Surrogate-model predictions

{"formula": "film of Rh (111) on PtSi (111)", "xc": "surrogate r2SCAN+rVV10", "remark": "this method has passed no lab check, and failed one on pairs that react", "work of separation [J/m²]": 3.84}
{"formula": "CaHCl (001) (P4/nmm)/YFeO3 (001) (Pnma) stack", "xc": "surrogate r2SCAN+rVV10", "work of separation [J/m²]": 0.63}
{"formula": "film of Ba (110) on SnO2 (101)", "xc": "surrogate r2SCAN+rVV10", "remark": "this method failed a lab check: a work of adhesion's change between two substrates", "work of separation [J/m²]": 3.55}
{"formula": "Ho (10-10) (P63/mmc)/NiSb (10-11) (P63/mmc) stack", "xc": "surrogate r2SCAN+rVV10", "work of separation [J/m²]": 3.35}
{"formula": "W2C (010) (Pbcn)/Ti5Se4 (110) (I4/m) stack", "xc": "surrogate r2SCAN+rVV10", "work of separation [J/m²]": 2.7}
{"formula": "WSe2 (0001) (P63/mmc)/La4Ti3O12 (0001) (R-3) stack", "xc": "surrogate r2SCAN+rVV10", "work of separation [J/m²]": 0.49}
{"formula": "MnPt (110) (P4/mmm)/HgF2 (110) (Fm-3m) stack", "xc": "surrogate r2SCAN+rVV10", "remark": "this method failed a lab check: work of separation", "work of separation [J/m²]": 2.51}
{"formula": "LaRu2 (111) (Fd-3m)/GeSe (100) (Pnma) stack", "xc": "surrogate r2SCAN+rVV10", "remark": "this method failed a lab check: work of separation", "work of separation [J/m²]": 2.09}
{"formula": "NbSb2 (10-1) (C2/m)/CaAg (111) (Cmcm) stack", "xc": "surrogate r2SCAN+rVV10", "work of separation [J/m²]": 1.89}
{"formula": "ZnSiN2 (100) (Pna21)/MnPS3 (001) (C2/m) stack", "xc": "surrogate r2SCAN+rVV10", "work of separation [J/m²]": 0.52}
{"formula": "Ta (110) (Im-3m)/Cu3Sn (001) (Pmmn) stack", "xc": "surrogate r2SCAN+rVV10", "work of separation [J/m²]": 3.28}
{"formula": "Nb (110) (Im-3m)/SiC2N4 (110) (Pn-3m) stack", "xc": "surrogate r2SCAN+rVV10", "remark": "this method failed a lab check: work of separation", "work of separation [J/m²]": 1.18}
{"formula": "film of Rh (001) on PdSi (111)", "xc": "surrogate r2SCAN+rVV10", "remark": "this method has passed no lab check, and failed one on pairs that react", "work of separation [J/m²]": 4.41}
{"formula": "film of Ca (111) on Mo2C (110)", "xc": "surrogate r2SCAN+rVV10", "remark": "this method has passed no lab check, and failed one on pairs that react", "work of separation [J/m²]": 2.48}
{"formula": "R-3m Ti8C5(0001) on P-31m SrSb2O6(11-20)", "xc": "surrogate r2SCAN+rVV10", "remark": "this method failed a lab check: work of separation", "work of separation [J/m²]": 5.2}
{"formula": "ZrB12 (111) (Fm-3m)/W2C (010) (Pbcn) stack", "xc": "surrogate r2SCAN+rVV10", "work of separation [J/m²]": 5.31}
{"formula": "NbAs2 (001) (C2/m)/Nb3B2 (110) (P4/mbm) stack", "xc": "surrogate r2SCAN+rVV10", "work of separation [J/m²]": 3.87}
{"formula": "Pm-3m PrB6(111) on Pm-3m ZrIr3(111)", "xc": "surrogate r2SCAN+rVV10", "work of separation [J/m²]": 4.44}
{"formula": "TiB (001) (Pnma)/Ti5Si4 (001) (P41212) stack", "xc": "surrogate r2SCAN+rVV10", "work of separation [J/m²]": 4.72}
{"formula": "LuS (100) (Fm-3m)/Nb4AlC3 (0001) (P63/mmc) stack", "xc": "surrogate r2SCAN+rVV10", "work of separation [J/m²]": 2.34}
{"formula": "La(111) on YTaO4(010) (M′-fergusonite structure)", "xc": "surrogate r2SCAN+rVV10", "remark": "this method failed a lab check: a work of adhesion's change between two substrates", "work of separation [J/m²]": 1.22}
{"formula": "TiB2 (0001) (P6/mmm)/Ba3SnO (110) (Pm-3m) stack", "xc": "surrogate r2SCAN+rVV10", "work of separation [J/m²]": 1.6}
{"formula": "Sc5Si3 (10-10) (P63/mcm)/RbTbS2 (10-14) (R-3m) stack", "xc": "surrogate r2SCAN+rVV10", "remark": "this method failed a lab check: work of separation", "work of separation [J/m²]": 1.39}
{"formula": "ScAl3 (110) (Pm-3m)/HfRu (110) (Pm-3m) stack", "xc": "surrogate r2SCAN+rVV10", "work of separation [J/m²]": 3.22}
{"formula": "Mo3B2 (100) (P4/mbm)/Mo3Ga (100) (Pm-3n) stack", "xc": "surrogate r2SCAN+rVV10", "work of separation [J/m²]": 5.23}
{"formula": "Fm-3m ScB12(110) on R-3 SbI3(01-12)", "xc": "surrogate r2SCAN+rVV10", "remark": "this method failed a lab check: work of separation", "work of separation [J/m²]": 1.31}
{"formula": "Fd-3m YIr2(111) on Pm-3m NdCd(100)", "xc": "surrogate r2SCAN+rVV10", "work of separation [J/m²]": 3.46}
{"formula": "Fm-3m Al(110) on P212121 BaSiO3(001)", "xc": "surrogate r2SCAN+rVV10", "remark": "this method failed a lab check: work of separation", "work of separation [J/m²]": 0.81}
{"formula": "RuP2 (010) (Pnnm)/Si3N4 (10-10) (P31c) stack", "xc": "surrogate r2SCAN+rVV10", "work of separation [J/m²]": 2.05}
{"formula": "Pt3Te4 (0001) (R-3m)/Tl (10-11) (P63/mmc) stack", "xc": "surrogate r2SCAN+rVV10", "work of separation [J/m²]": 0.73}
{"formula": "YZn (111) (Pm-3m)/VN (100) (Fm-3m) stack", "xc": "surrogate r2SCAN+rVV10", "work of separation [J/m²]": 2.05}
{"formula": "Hf (10-11) (P63/mmc)/TaC (100) (Fm-3m) stack", "xc": "surrogate r2SCAN+rVV10", "work of separation [J/m²]": 3.8}